Machine-learning estimates, not calculations

We ran ML-predicted r²SCAN+rVV10 on cubic ScF3(100) covered by tetragonal CaMoO4(001) and found that its work of interfacial separation is 0.8 J m⁻².